Estimated by a model fitted to DFT

crystal	symmetry	case	functional	remark	result
4H-SiC	-	Pd on Si's site next to Sn on Si's site	ML-HSE06	shallow levels aren't counted	0/-1 level relative to the VBM 1.19 eV
polar orthorhombic HfO2	-	single O vacancy and the Fe interstitial side by side	estimated HSE06	-	charge-conserving binding energy for v_O(+1) + Fe_i(0) → v_O–Fe_i(+1) 0.98 eV
wurtzite AlN	-	Mn on Al's site next to Re on Al's site	ML-estimated HSE06	-	fixed-charge binding energy (q = +3) -0.54 eV
corundum (Al2O3)	-	interstitial Cu atom immediately neighbouring La substituting for Al	estimated HSE06	shallow levels aren't counted	energy of the +2/+1 transition above the valence band top 2.81 eV
wurtzite GaN	P63mc	S-on-N substitution directly beside Cl at an interstitial site	surrogate HSE06	-	binding energy of the neutral pair 1.21 eV
bulk 2H-WS2	-	complex of silicon in place of one tungsten atom and a cobalt atom at an interstitial site	ML-predicted HSE06	shallow levels aren't counted	CBM-referenced depth of ε(0/-1) 1.32 eV
SiGe, ordered as zinc blende (the real alloy is random)	-	B on Ge's site next to interstitial N	ML-predicted HSE06	shallow levels aren't counted	energy of the -1/-2 transition above the valence band top 1.03 eV
C	Fd-3m	Si on C's site next to interstitial F	estimated HSE06	-	complex binding energy, Si_C(0) + F_i(-1) + h⁺ → Si_C–F_i(0) 0.55 eV
Au	Fm-3m	Br migration by the vacancy mechanism, fcc, on Au's site, paired with a vacancy of Au	surrogate r2SCAN	-	rate-limiting migration barrier 0.7 eV
β-Ga2O3	-	single Ta atom replacing Ga and C on the O sublattice on neighbouring sites	estimated HSE06	-	pair binding energy for a Fermi level at mid-gap -0.74 eV
Si-I	-	one Na atom in an interstitial position paired with an interstitial Na atom at nearest-neighbour distance	estimated HSE06	-	pair binding energy (Na_i(+1) + Na_i(+1) + 2 e⁻ → Na_i–Na_i(0)) -0.03 eV
ZnS	F-43m	Nb on Zn moving with a neighbouring V_Zn [+1], zinc-blende	ML-predicted r2SCAN	-	migration barrier 1.71 eV